Approximate values from a learned model for known or invented materials

According to ML-r²SCAN, YMgAl₄ (space group P-3m1) has an E_form of -0.30 eV atom⁻¹.